A fitted model's guesses for possibly hypothetical materials:

Q: What does ML-r2SCAN with HSE06 band edges give for a Sr(Ag) center in AlZn2AgS4 in I-42m (Δμ at the growth limit of lowest defect ΔH_f) (remark: further charges may be stable)?
A: The ΔE_f(q = -1) with the Fermi energy at the VBM is 6.83 eV.

Q: What does ML-r2SCAN with HSE06 band edges give for a Cs(Ca) center in CaSeO4 in Cmcm (Δμ at the growth limit of lowest defect ΔH_f) (remark: further charges may be stable)?
A: The ΔE_f(q = -1) with the Fermi energy at the VBM is 4.06 eV.

Task: estimate the ML-r2SCAN with HSE06 band edges result for a N(Si) center in SrSi2O2N2 in Pbcn (Δμ at the growth limit of lowest defect ΔH_f) (remark: further charges may be stable).
Answer: ΔE_f(q = -1) with the Fermi energy at the VBM 10.95 eV

Task: estimate the ML-r2SCAN+rVV10 with HSE06 band edges result for a Mn(i) center in MnCs2Po2 in Ibam (Δμ at the growth limit of lowest defect ΔH_f) (remark: further charges may be stable).
Answer: ΔE_f(q = -1) with the Fermi energy at the VBM 4.08 eV

Task: estimate the ML-r2SCAN with HSE06 band edges result for a H(i) center in ScBi3O6 in R-3 (Δμ at the growth limit of lowest defect ΔH_f) (remark: further charges may be stable).
Answer: ΔE_f(q = -1) with the Fermi energy at the VBM 3.65 eV

Q: What does ML-r2SCAN with HSE06 band edges give for a Sb(Al) center in Al2InSb3 in R3 (Δμ at the growth limit of lowest defect ΔH_f) (remark: further charges may be stable)?
A: The ΔE_f(q = -1) with the Fermi energy at the VBM is 3.03 eV.

Task: estimate the ML-r2SCAN with HSE06 band edges result for a H(P) center in Na3BP2 in P21/c (Δμ at the growth limit of lowest defect ΔH_f) (remark: further charges may be stable).
Answer: ΔE_f(q = -1) with the Fermi energy at the VBM 3.42 eV

Task: estimate the ML-r2SCAN+rVV10 with HSE06 band edges result for a Ge(S) center in BiAgP2S6 in P-1 (Δμ at the growth limit of lowest defect ΔH_f) (remark: further charges may be stable).
Answer: ΔE_f(q = -1) with the Fermi energy at the VBM 2.83 eV

Task: estimate the ML-r2SCAN with HSE06 band edges result for Sr vacancy in Sr3Sc4O9 in R-3m (in the growth that favours it most) (remark: further charges may be stable).
Answer: ΔE_f(q = -1) with the Fermi energy at the VBM 4.05 eV

Task: estimate the ML-r2SCAN with HSE06 band edges result for a Si(Al) center in AlRbTe2 in C2/c (Δμ at the growth limit of lowest defect ΔH_f) (remark: further charges may be stable).
Answer: ΔE_f(q = -1) with the Fermi energy at the VBM 2.89 eV

Task: estimate the ML-r2SCAN with HSE06 band edges result for a N(O) center in Cd2SO6H2 in C2/c (Δμ at the growth limit of lowest defect ΔH_f) (remark: further charges may be stable).
Answer: ΔE_f(q = -1) with the Fermi energy at the VBM 5.90 eV

Q: What does ML-r2SCAN with HSE06 band edges give for a N(i) center in WSr3N4 in Pmn21 (Δμ at the growth limit of lowest defect ΔH_f) (remark: further charges may be stable)?
A: The ΔE_f(q = -1) with the Fermi energy at the VBM is 4.09 eV.